# Output of a DFT surrogate for materials that may not exist (not calculations)

1. Fm$\bar{3}$m RbH(100)/Pnma Sb$_{2}$Se$_{3}$(100) heterojunction: ML-r²SCAN+rVV10 with HSE06 band edges valence offset (film less substrate) 0.52 eV
2. CeNd$_{2}$Co$_{6}$As$_{4}$P$_{2}$ in No. 189: ML-DFT (r2SCAN) plasma frequency 2.21 eV
3. Ir in No. 225, Rh in dilute solid solution: ML-DFT (r2SCAN) heat of solution from its element -0.09 eV
4. amorphous Mg/Al-doped SiO$_{2}$ (11 cation % Mg and 6 cation % Al): ML-r²SCAN+rVV10 (remark: a learned potential made the glass) density 2.33 g/cm³
5. ordered Ba$_{0.25}$Sr$_{0.75}$F$_{2}$ in No. 221, oxygen replacing fluorine: ML-r²SCAN with HSE06 band edges (remark: further charges may be stable) transition level above valence band (0/-1) 4.45 eV
6. In0.4375Al0.4375Ga0.125As0.0625Sb0.9375/Cd0.625Mg0.375S0.6875Se0.25Te0.0625 on InP(001): ML-HSE06 with spin–orbit coupling (remark: this method failed a lab check) hole barrier from the first layer into the second 2.01 eV
7. Pm$\bar{3}$n Nb$_{3}$Te(100) on a P$\bar{4}$m2 HgCdTe$_{2}$(001) [zincblende (100)] substrate: ML-r²SCAN+rVV10 with HSE06 band edges (remark: this method failed a lab check) electron barrier -0.22 eV
8. GdLuSc$_{3}$H$_{3}$O$_{6}$ in No. 44, T = 300 K: ML-r²SCAN+rVV10 isotopically pure lattice thermal conductivity 9.0 W/(m K)
9. amorphous Al$_{40.1}$La$_{3.5}$O$_{38.3}$N$_{18}$: ML-r²SCAN+rVV10 (remark: a learned potential made the glass) formation energy -2.61 eV/atom
10. LaCuTeS in No. 14, magnesium replacing copper: ML-r²SCAN with HSE06 band edges (remark: further charges may be stable) transition level above valence band (+1/0) 1.05 eV
11. SrIn$_{2}$S$_{4}$ in No. 62, nitrogen replacing sulfur: ML-r²SCAN with HSE06 band edges (remark: further charges may be stable) transition level above valence band (0/-1) 0.75 eV
12. Y$_{4}$WS$_{3}$N$_{4}$ in No. 14: ML-DFT (r2SCAN) bulk modulus 108 GPa
13. amorphous Ge-doped Ga$_{2}$O$_{3}$ (3 cation % Ge): ML-r²SCAN+rVV10 (remark: a learned potential made the glass) Young's modulus 116 GPa
14. K$_{2}$S$_{2}$O$_{7}$ in No. 2: ML-DFT (r2SCAN) electronic permittivity by r2SCAN 2.24
15. Ag4MgPd2 in R-3m: ML-DFT (r2SCAN) bulk modulus 107 GPa
16. CdNiIO$_{6}$ in No. 163: ML-DFT (r2SCAN) energy of formation -0.81 eV/atom
17. YLaO$_{3}$ in No. 185: ML-G0W0 with spin-orbit coupling predicted band gap 5.32 eV
18. Ba3SrAl10Au10 in Amm2: ML-DFT (r2SCAN) bulk modulus 77 GPa
19. Li$_{2}$AgAsS$_{4}$ in No. 121, silver interstitial: ML-r²SCAN+rVV10 with HSE06 band edges (remark: further charges may be stable) transition level above valence band (0/-1) 2.11 eV
20. Ti$_{6}$GaC$_{4}$ in No. 87: ML-DFT (r2SCAN) bulk modulus 183 GPa
21. NaLi$_{2}$TaO$_{4}$ in No. 121, (001) facet: ML-DFT (r2SCAN) surface energy 0.69 J/m2
22. CaCo$_{3}$O$_{4}$ in No. 47: ML-r²SCAN+U shear modulus 73 GPa
23. InP/In$_{0.5}$Al$_{0.5}$As$_{0.625}$Sb$_{0.375}$ heterostructure grown on InP(001): ML-HSE06 with spin–orbit coupling (remark: this method failed a lab check) hole barrier from the first layer into the second -0.71 eV
24. SiO$_{2}$/HfO$_{2}$ (amorphous, oxide dipole layer with Lu/Ta = 50/50): ML-DFT (r2SCAN) (remark: a learned potential made the glass; this method failed a lab check; the HfO2 is largely crystalline) threshold shift -0.075 V
25. SnS in No. 62, nickel replacing tin: an ML model of the study of a defect (r²SCAN+rVV10, against HSE06's band edges) (remark: further charges may be stable) defect's formation energy in mid-gap, under the growth that favours it 1.32 eV
26. K$_{4}$MnMo$_{4}$O$_{15}$ in No. 147: ML-r²SCAN+U (remark: without LO-TO splitting) top optical phonon 959 cm-1
27. ScMn6AlCu4 in P-1: ML-DFT (r2SCAN) (remark: without LO-TO splitting) top optical phonon 311 cm-1
28. Cu$_{2}$PaCl$_{5}$ in No. 139: ML-r²SCAN+rVV10 energy of formation -1.39 eV/atom
29. MgO(001)–CuZn(110) interface: ML-r²SCAN+rVV10 with HSE06 band edges electron barrier 3.98 eV
30. La$_{2}$SnPd$_{3}$S$_{9}$ in No. 12: ML-r²SCAN+rVV10 mean electron mass 0.67 m_e
31. KTa30W4Sb4 in P4/mmm: ML-r²SCAN+rVV10 predicted band gap 0.00 eV
32. MoNBr2 in Ama2, Br and N on each other's sites, charge: 0: ML-DFT (r2SCAN) energy to exchange two nearby atoms 4.15 eV